Surrogate-model predictions

{"compound": "monoclinic HfO2", "space_group": "P21/c", "system": "first-neighbour pair formed by a single Sn atom replacing Hf and one H atom in an interstitial position", "method": "ML-estimated HSE06", "reaction energy gain for Sn_Hf(0) + H_i(+1) → Sn_Hf–H_i(+1) [eV]": 0.1}
{"compound": "2H-WSe2", "system": "substitutional Ti on the W site and the Ca_W substitutional defect side by side", "method": "estimated HSE06", "reaction energy gain for Ca_W(-1) + Ti_W(-1) → Ca_W–Ti_W(-2) [eV]": 0.31}